Compound & Symmetry & System & Theory & Remark & Result \\
\hline
AsPSr & C2, #5 & at a temperature of 300 K & ML-r²SCAN & - & lattice thermal conductivity 2.68 W/(m K) \\
R-3m Bi(0001) on F-43m AlP(110), fit 2 & - & - & ML-r2SCAN+rVV10 with HSE06 band edges & this method failed a lab check & hole barrier 1.40 eV \\
AlCoFe5Si5Zn2 & P2_1/c, #14 & - & ML-r²SCAN & - & lead of parallel spins over the best other order -13 meV per magnetic atom \\
Sc4Mn8Ge3RuC3N & I4mm & - & ML-r²SCAN & - & permittivity at 633 nm (ε2) 19.9 \\
Cu3CaHf4O12 & Pm & - & ML-r²SCAN & - & largest longitudinal g 7 mV m/N \\
Ga2HfN2O9Sn3Ti2 & P3, #143 & - & ML-HSE & - & estimated band gap with spin-orbit coupling 2.54 eV \\
Cu2Ni3Rh3S8Tl2 & Amm2, #38 & - & ML-r2SCAN+rVV10 & probably metallic, and in good metals electrons carry most of the heat & minimum lattice thermal conductivity 0.674 W/(m K) \\
CdMgSe4Zn2 & I-42m, #121 & Br on the Se site, optimal growth conditions for forming the defect & ML-r2SCAN+rVV10 with HSE06 band edges & further charges may be stable & formation energy with Fermi level at valence band top (charge +1) -1.02 eV \\
manganese orthovanadate & Cmce, #64 & - & ML-HSE & - & estimated least direct gap 3.06 eV \\
MnPt3 & Fm-3m & - & ML-r²SCAN & - & permittivity at 633 nm (ε2) 24.8 \\
Sc6Ga2SnN & Fm-3m & - & ML-r²SCAN & - & resistivity times mean free path 27.2 ×10⁻¹⁶ Ω m² \\
FeNi2O6Ta & P2_1/c, #14 & - & ML-r2SCAN+U & - & Poisson ratio 0.302 \\
BaK2S4Th & P2/m, #10 & - & ML-r2SCAN+rVV10 & - & estimated least direct gap 2.66 eV \\
Gd4MnOS6 & P63mc & - & ML-r2SCAN shifted to the HSE06 gap & - & Abbe number 13.6 \\
AsCsSe2 & R-3m, #166 & - & ML-r2SCAN+rVV10 and r2SCAN & - & mean longitudinal polar phonon 15.8 meV \\
CdF6Ir & P312, #149 & - & ML-r²SCAN & - & Curie Weiss temperature 4 K \\